Approximate values from a learned model for known or invented materials.

junction between AlGaP (68.75% Al) and GaAsP (68.75% P), strained to AlAs₀.₁₈₇₅P₀.₈₁₂₅ (001) by ML-HSE06 with spin–orbit coupling (remark: this method failed a lab check) -> valence-band offset (Al₀.₆₈₇₅Ga₀.₃₁₂₅P minus GaAs₀.₃₁₂₅P₀.₆₈₇₅) -0.58 eV